Within ML-r²SCAN, Cr2PdNi6 in Fmmm, #69 is found to have a ħω_p of 3.06 eV.
amorphous In26As17Se40S17 was studied in ML-r²SCAN+rVV10 (remark: a learned potential made the glass), where its Young's modulus equals 28.0 GPa.